# Surrogate-model predictions for materials that may not exist (not first-principles results)

With ML-r2SCAN, we obtain for the Pt7Cu/AlP(110) metal-semiconductor junction an interface energy E_int of -0.84 J m-2.